Surrogate-model predictions

When a complex of a tantalum atom occupying a zinc lattice site and a beryllium atom occupying a zinc lattice site in indium gallium zinc oxide (InGaZnO₄) [P2/m] (long-range-ordered alloy) is calculated with ML-predicted HSE06 (remark: shallow levels aren't counted), the transition level below conduction band (+2/+1) is 0.22 eV.
When the zirconium–vacancy pair moving on the cadmium sublattice in zinc-blende cadmium(II) telluride [F4̄3m] (charge state -2) is calculated with ML-estimated r2SCAN, the migration barrier is 1.4 eV.
When a complex of a molybdenum atom occupying a titanium lattice site and a magnesium atom occupying a titanium lattice site in anatase titanium(IV) oxide is calculated with ML-HSE06 (remark: shallow levels aren't counted), the transition level above valence band (0/-1) is 3.14 eV.
When C on O's site next to Ta on Ga's site in β-Ga2O3 [C2/m] is calculated with estimated HSE06 (remark: shallow levels aren't counted), the transition level above valence band (+6/+2) is 1.67 eV.
When a complex of the lithium interstitial and the lithium interstitial in wurtzite gallium mononitride [P6₃mc] is calculated with estimated HSE06, the binding energy (positive if they attract) (Fermi level at the valence band's top) is -0.29 eV.
When chromium hopping between interstitial positions in corundum aluminum(III) oxide [R3̄c] (charge state +1) is calculated with surrogate HSE06, the migration barrier is 3.23 eV.
We ran ML-predicted HSE06 on As on O's site next to La on Hf's site in monoclinic HfO2 [P21/c] (remark: shallow levels aren't counted) and found that its transition level above valence band (-1/-2) is 2.85 eV.
We ran surrogate HSE06 on a complex of a gallium atom occupying an oxygen lattice site and a beryllium atom occupying a hafnium lattice site in ordered Hf₀.₅Zr₀.₅O₂ [Pc] (long-range-ordered alloy) (remark: shallow levels aren't counted) and found that its transition level above valence band (-4/-5) is 5.25 eV.
When a complex of a vacant sulfur site and a zinc atom occupying a molybdenum lattice site in molybdenite (moly disulfide) [P6₃/mmc] is calculated with ML-predicted HSE06, the binding energy (positive if they attract) (Zn_Mo(-2) + v_S(0) → Zn_Mo–v_S(-2)) is 0.84 eV.
We ran surrogate HSE06 on a complex of an iron atom occupying a lanthanum lattice site and a carbon atom occupying an oxygen lattice site in hexagonal lanthanum sesquioxide [P3̄m1] (remark: shallow levels aren't counted) and found that its transition level above valence band (+6/+5) is 1.44 eV.
We ran surrogate HSE06 on a complex of the oxygen interstitial and the cobalt interstitial in carbon (C) [Fd3̄m] and found that its binding energy (positive if they attract) (Fermi level at the conduction band's bottom) is 2.16 eV.
We ran ML-HSE06 on a complex of the beryllium interstitial and a cadmium atom occupying a germanium lattice site in argutite (germanium(IV) oxide) (remark: shallow levels aren't counted) and found that its transition level below conduction band (+1/0) is 3.23 eV.
We ran surrogate HSE06 on Hf on Sn's site next to Mg on Sn's site in rutile SnO2 [P42/mnm] (remark: shallow levels aren't counted) and found that its transition level above valence band (-1/-2) is 1.41 eV.
When a complex of the fluorine interstitial and a substitutional oxygen dopant in diamond-cubic germanium [Fd3̄m] is calculated with ML-predicted HSE06, the binding energy (positive if they attract) (O_Ge(+2) + F_i(-1) → O_Ge–F_i(+1)) is 1.82 eV.
When a complex of the sodium interstitial and a potassium atom occupying a silicon lattice site in quartz (silicon(IV) oxide) [P3₂21] is calculated with ML-HSE06 (remark: shallow levels aren't counted), the transition level above valence band (+2/+1) is 0.39 eV.
We ran ML-estimated HSE06 on a complex of a nickel atom occupying a zinc lattice site and a molybdenum atom occupying a zinc lattice site in sphalerite (zinc monosulfide) and found that its binding energy (positive if they attract) (Mo_Zn(+2) + Ni_Zn(0) → Mo_Zn–Ni_Zn(+2)) is -0.01 eV.